# Learned estimates of DFT results for possibly hypothetical materials (not first-principles results)

[ML-r²SCAN] TaSi2 in contact with ZnO(10-10): specific interfacial energy = 1.26 J/m2
[ML-r²SCAN] Ti3Ir on Ge(110): specific interfacial energy = 0.14 J/m2
[ML-r²SCAN] VNi2Ga in contact with β-Ga2O3(001): specific interfacial energy = 1.44 J/m2
[ML-r²SCAN] NbAu2 in contact with 6H-SiC(000-1): specific interfacial energy = 1.80 J/m2